Surrogate-model predictions for real and hypothetical materials:

Sr3Al2TeO8 (#29), (1 0 0) surface | ML-r2SCAN | VBM depth below vacuum 4.9 eV